- Ag(100)/TlCl(100): ML-r2SCAN+rVV10 (remark: this method failed a lab check) work of separation 0.44 J/m²